* C6H3B3F9K3 (space group P-1, #2): ML-HSE predicted band gap 5.86 eV
* MgRh2Si (space group Fm-3m, #225): ML-HSE predicted band gap 0.00 eV
* ordered Cs0.5Na0.5NbSeO5 (space group Cmc2_1, #36): an ML model of an optimally tuned hybrid with spin-orbit coupling predicted band gap 4.83 eV
* B2TiO5 (space group Pbam, #55): ML-HSE predicted band gap 3.87 eV
* MgNi3Sr6 (space group Cmmm, #65): ML-HSE predicted band gap 0.00 eV
* Fr3CuF6 (space group P-1, #2): ML-HSE predicted band gap 3.81 eV
* BaOCl (space group C2/m, #12): ML-HSE predicted band gap 4.79 eV
* Cu2ZnSiSe3S (space group Cm, #8): ML-HSE predicted band gap 1.82 eV
* Cs4Mg3SrF12 (space group R-3m): ML-HSE predicted band gap 8.99 eV
* Ba3LaAlGeO8 (space group P2_1, #4): ML-HSE predicted band gap 5.68 eV
* Cu2B2O5 (space group I-43d, #220): ML-HSE predicted band gap 3.88 eV
* Hf2IrCuNb2 (space group I-42d, #122): ML-HSE predicted band gap 0.00 eV